# Predictions of a model fitted to DFT (not calculations)

With ML-HSE06, we obtain for antisite Hf on the Ca sublattice (Hf(Ca)) in HfCa6O8 in Fm-3m (remark: further charges may be stable) a transition level above valence band (0/-1) of 5.80 eV.

Calculations on W on N's site in CaLuThB3N6 in P-1 with ML-HSE06 (remark: further charges may be stable) yield a transition level above valence band (0/-1) of 2.66 eV.

With ML-r²SCAN+rVV10 with HSE06 band edges, we obtain for a Mg atom occupying a Nd lattice site (Mg(Nd)) in NdTlS2 in R-3m (remark: further charges may be stable; 4f levels left out) a transition level above valence band (0/-1) of 0.00 eV.

With ML-r²SCAN, we obtain for a N interstitial (N(i)) in AlN in P63mc (remark: further charges may be stable) a transition level above valence band (0/-1) of 2.84 eV.

With ML-r²SCAN with HSE06 band edges, we obtain for a Zn substitutional (Zn(Si)) in Si in P6/mmm (remark: further charges may be stable) a transition level above valence band (0/-1) of 0.18 eV.

With ML-HSE06, we obtain for Po on In's site in NaInPo2 in Pna21 (remark: further charges may be stable) a transition level above valence band (0/-1) of 0.76 eV.

With ML-r²SCAN+rVV10 with HSE06 band edges, we obtain for a Te monovacancy (v(Te)) in VAl2Te4 in Cmmm (remark: further charges may be stable) a transition level above valence band (0/-1) of 0.87 eV.

With ML-r²SCAN+rVV10 with HSE06 band edges, we obtain for As on Sb's site in In2AlSb3 in I-4m2 (remark: further charges may be stable) a transition level above valence band (0/-1) of 1.13 eV.